Q: What does ML-r2SCAN+rVV10 with HSE06 band edges give for YB₄(001)/CaF₂(110) (remark: this method failed a lab check)?
A: The barrier height ΦBn is 2.57 eV.

Task: estimate the ML-r2SCAN+rVV10 with HSE06 band edges result for Im-3m Fe(110) on F-43m AlSb(100), fit 2 (remark: this method failed a lab check).
Answer: barrier height ΦBn 1.17 eV

Task: estimate the ML-r2SCAN+rVV10 with HSE06 band edges result for AlB2-type YSi₂(101̄0)/LaOCl(001) (remark: this method failed a lab check).
Answer: barrier height ΦBn 1.91 eV

Q: What does ML-r2SCAN+rVV10 with HSE06 band edges give for P63/mmc Zn(0001) on R-3m Bi2Se3(0001) (remark: this method failed a lab check)?
A: The barrier height ΦBn is -0.96 eV.

Q: What does ML-r2SCAN+rVV10 with HSE06 band edges give for Pnma TiSi(210) on R3m GeTe(11-20) (remark: this method failed a lab check)?
A: The barrier height ΦBn is 0.57 eV.

Q: What does ML-r2SCAN+rVV10 with HSE06 band edges give for Pm-3m LuMg(100) on F-43m InSb(110) (remark: this method failed a lab check)?
A: The barrier height ΦBn is -0.15 eV.

Task: estimate the ML-r2SCAN+rVV10 with HSE06 band edges result for NbSb₂(001)/BeS(110) (remark: this method failed a lab check).
Answer: barrier height ΦBn 1.44 eV

Q: What does ML-r2SCAN+rVV10 with HSE06 band edges give for AlTi₄N₃(0001)/PrOI(001) (remark: this method failed a lab check; 4f levels left out)?
A: The barrier height ΦBn is 0.88 eV.

Q: What does ML-r2SCAN+rVV10 with HSE06 band edges give for TiC(100)/Sb₂Se₃(100) (remark: this method failed a lab check)?
A: The barrier height ΦBn is 0.42 eV.

Q: What does ML-r2SCAN+rVV10 with HSE06 band edges give for R-3m PtTe(0001) on P4/nmm SrHBr(001) (remark: this method failed a lab check)?
A: The barrier height ΦBn is 2.65 eV.

Q: What does ML-r2SCAN+rVV10 with HSE06 band edges give for Pt(110)/NaH(100) (remark: this method failed a lab check)?
A: The barrier height ΦBn is 1.41 eV.

Q: What does ML-r2SCAN+rVV10 with HSE06 band edges give for NbB(010)/AlInP₂(100) [zincblende (110)] (remark: this method failed a lab check)?
A: The barrier height ΦBn is 1.15 eV.

Task: estimate the ML-r2SCAN+rVV10 with HSE06 band edges result for P-6m2 NbN(10-10) on F-43m GaAs(110) (remark: this method failed a lab check).
Answer: barrier height ΦBn 0.66 eV

Q: What does ML-r2SCAN+rVV10 with HSE06 band edges give for bcc W(110)/KTbS₂(101̄1) (remark: this method failed a lab check; 4f levels left out)?
A: The barrier height ΦBn is 0.63 eV.

Q: What does ML-r2SCAN+rVV10 with HSE06 band edges give for P63/mcm Mn5Ge3(0001) on I-42d RhPAs2(101), fit 2 (remark: this method failed a lab check)?
A: The barrier height ΦBn is 0.63 eV.

Task: estimate the ML-r2SCAN+rVV10 with HSE06 band edges result for Mo₂N(001)/As₂Te₃(001) (remark: this method failed a lab check).
Answer: barrier height ΦBn 0.16 eV

Task: estimate the ML-r2SCAN+rVV10 with HSE06 band edges result for CrO₂(101)/ZnSe(110) (remark: this method failed a lab check).
Answer: barrier height ΦBn 1.97 eV

Q: What does ML-r2SCAN+rVV10 with HSE06 band edges give for PdTe₂(0001)/Rb₂S₃(110) (remark: this method failed a lab check)?
A: The barrier height ΦBn is 1.77 eV.

Task: estimate the ML-r2SCAN+rVV10 with HSE06 band edges result for TaSb₂(201̄)/LaBO₃(011), coincidence cell 2 (remark: this method failed a lab check).
Answer: barrier height ΦBn 4.91 eV

Task: estimate the ML-r2SCAN+rVV10 with HSE06 band edges result for hexagonal La(0001)/BeS(110) (remark: this method failed a lab check).
Answer: barrier height ΦBn 1.03 eV

Q: What does ML-r2SCAN+rVV10 with HSE06 band edges give for WN(101̄0)/CdF₂(111) (remark: this method failed a lab check)?
A: The barrier height ΦBn is 0.38 eV.

Q: What does ML-r2SCAN+rVV10 with HSE06 band edges give for FeNi₃(110)/AlWO₄(201̄) (remark: this method failed a lab check)?
A: The barrier height ΦBn is 0.39 eV.

Q: What does ML-r2SCAN+rVV10 with HSE06 band edges give for I4/mmm ZrAl3(101) on P4/nmm PbClF(001) (remark: this method failed a lab check)?
A: The barrier height ΦBn is 0.77 eV.

Q: What does ML-r2SCAN+rVV10 with HSE06 band edges give for ScB₁₂(100)/Cr₂O₃(101̄1) (remark: this method failed a lab check)?
A: The barrier height ΦBn is 1.79 eV.

Q: What does ML-r2SCAN+rVV10 with HSE06 band edges give for Fd-3m YPt2(100) on Cmcm InBr(010) (remark: this method failed a lab check)?
A: The barrier height ΦBn is 0.57 eV.

Task: estimate the ML-r2SCAN+rVV10 with HSE06 band edges result for HfSi(001)/InSe(0001) [P6̄m2] (remark: this method failed a lab check).
Answer: barrier height ΦBn -0.08 eV

Q: What does ML-r2SCAN+rVV10 with HSE06 band edges give for bcc W(110)/MgMoO₄(110) (remark: this method failed a lab check)?
A: The barrier height ΦBn is 0.96 eV.

Task: estimate the ML-r2SCAN+rVV10 with HSE06 band edges result for ThNi₂(101̄1)/CaTiO₃(001) (remark: this method failed a lab check).
Answer: barrier height ΦBn 0.17 eV

Q: What does ML-r2SCAN+rVV10 with HSE06 band edges give for YSb(100)/Ga₂AsP(100) [zincblende (110)] (remark: this method failed a lab check)?
A: The barrier height ΦBn is 1.06 eV.

Q: What does ML-r2SCAN+rVV10 with HSE06 band edges give for Hf(101̄0)/Ba₂ZrO₄(001) (remark: this method failed a lab check)?
A: The barrier height ΦBn is 0.22 eV.

Task: estimate the ML-r2SCAN+rVV10 with HSE06 band edges result for RhTe(101̄1)/P₂O₅(100) (remark: this method failed a lab check).
Answer: barrier height ΦBn 1.15 eV

Q: What does ML-r2SCAN+rVV10 with HSE06 band edges give for Fm-3m Rh(100) on Aea2 Si2CN4(100) (remark: this method failed a lab check)?
A: The barrier height ΦBn is 3.44 eV.